Crystal  Functional  Unrelaxed work of separation [J/m²]
MoTe2 monolayer on a graphite electrode  ML-r²SCAN+rVV10  0.3
TiS3 monolayer on a ZrTe2 electrode  ML-r²SCAN+rVV10  0.3
monolayer SnS on Pd(110)  ML-r²SCAN+rVV10  3.0
InSe monolayer on a Cu3Au (111) electrode  ML-r²SCAN+rVV10  0.7
monolayer WSSe (Se side down) on TiC(100)  ML-r²SCAN+rVV10  0.4
Bi2Se3 monolayer on an Au (111) electrode  ML-r²SCAN+rVV10  0.6
monolayer GeS on Ru(0001)  ML-r²SCAN+rVV10  2.5
GaS monolayer on a TiN (110) electrode  ML-r²SCAN+rVV10  1.9
SnO monolayer on an Au (100) electrode  ML-r²SCAN+rVV10  1.3
InSe monolayer on a MoSi2 (110) electrode  ML-r²SCAN+rVV10  0.8
monolayer α-In2Se3 (tetrahedral In down) on Ag(100)  ML-r²SCAN+rVV10  0.6
monolayer PtS2 on CoSi2(110)  ML-r²SCAN+rVV10  1.1
Bi2Te3 monolayer on a Mo (110) electrode  ML-r²SCAN+rVV10  3.1
ZrS2 monolayer on a VN (100) electrode  ML-r²SCAN+rVV10  0.9
MoTe2 monolayer on a HfN (100) electrode  ML-r²SCAN+rVV10  1.4
monolayer GeS on Fe(100)  ML-r²SCAN+rVV10  3.6